crystal, space group, method, low-frequency dielectric constant
MnCaTlBr5, C2/c, ML-r2SCAN+U+rVV10 and HSE06, 8.4
BiLu3O6, Ia-3, "ML-r2SCAN, with HSE06's ε∞", 22.5